{"formula": "a-Ge₀.₅₄Ta₀.₄₆O₂.₂₃", "xc": "ML-r²SCAN+rVV10", "remark": "a learned potential made the glass", "volumetric mass density [g/cc]": 5.61}
{"formula": "a-Si₀.₆₈Y₀.₂₂B₀.₁O₁.₈₄", "xc": "ML-r²SCAN+rVV10", "remark": "a learned potential made the glass", "volumetric mass density [g/cc]": 2.93}
{"formula": "a-W₀.₈₃Ta₀.₁₇O₂.₉₁₅", "xc": "ML-r²SCAN+rVV10", "remark": "a learned potential made the glass", "volumetric mass density [g/cc]": 5.60}
{"formula": "a-Ca₀.₂₉Sb₀.₂₆Te₀.₄₅", "xc": "ML-r²SCAN+rVV10", "remark": "a learned potential made the glass", "volumetric mass density [g/cc]": 4.91}
{"formula": "a-Al₀.₅₇Zn₀.₄₃O₁.₂₈₅", "xc": "ML-r²SCAN+rVV10", "remark": "a learned potential made the glass", "volumetric mass density [g/cc]": 3.98}
{"formula": "a-SiCaBAlOxNy (Si:Ca:B:Al = 44:26:23:7, O:N = 45:55)", "xc": "ML-r²SCAN+rVV10", "remark": "a learned potential made the glass", "volumetric mass density [g/cc]": 2.71}
{"formula": "amorphous Ti63Si22Bi15 oxide", "xc": "ML-r²SCAN+rVV10", "remark": "a learned potential made the glass", "volumetric mass density [g/cc]": 4.39}
{"formula": "a-Zr₀.₂₃In₀.₁₆Se₀.₆₁", "xc": "ML-r²SCAN+rVV10", "remark": "a learned potential made the glass", "volumetric mass density [g/cc]": 5.36}
{"formula": "a-HfMgAlOxNy (Hf:Mg:Al = 60:30:10, O:N = 59:41)", "xc": "ML-r²SCAN+rVV10", "remark": "a learned potential made the glass", "volumetric mass density [g/cc]": 7.76}
{"formula": "amorphous Zn59Ga22Sn19 oxide", "xc": "ML-r²SCAN+rVV10", "remark": "a learned potential made the glass", "volumetric mass density [g/cc]": 5.78}
{"formula": "a-Zr₀.₈₈Sr₀.₁₂O₁.₈₈", "xc": "ML-r²SCAN+rVV10", "remark": "a learned potential made the glass", "volumetric mass density [g/cc]": 5.33}
{"formula": "amorphous Hf51Ge8Te41", "xc": "ML-r²SCAN+rVV10", "remark": "a learned potential made the glass", "volumetric mass density [g/cc]": 9.92}
{"formula": "Fe₀.₇₆La₀.₀₆Ge₀.₀₈B₀.₁ amorphous alloy", "xc": "ML-r²SCAN", "remark": "a learned potential made the glass", "volumetric mass density [g/cc]": 7.28}
{"formula": "amorphous Sn69Al19Si12 oxide", "xc": "ML-r²SCAN+rVV10", "remark": "a learned potential made the glass", "volumetric mass density [g/cc]": 5.59}
{"formula": "amorphous Ge55In16Te11Se18", "xc": "ML-r²SCAN+rVV10", "remark": "a learned potential made the glass", "volumetric mass density [g/cc]": 5.47}
{"formula": "amorphous Ge57S29Te8Se6", "xc": "ML-r²SCAN+rVV10", "remark": "a learned potential made the glass", "volumetric mass density [g/cc]": 4.38}